Surrogate-model predictions

ML-HSE06 hybrid DFT predicts that the Ag–O complex (AgC–OC) in 4H-SiC (space group No. 186) (remark: shallow levels aren't counted) has a transition level above valence band (-1/-2) of 3.06 eV.
estimated HSE06 hybrid DFT gives the In–Cl complex (In_Zr–Cl_i) in baddeleyite (ZrO2) a binding energy (positive if they attract) (between neutral defects) of 2.42 eV.
ML-HSE06 hybrid DFT gives the F–Cu complex (F_O–Cu_i) in monoclinic HfO2 (remark: shallow levels aren't counted) a transition level above valence band (+2/0) of 4.49 eV.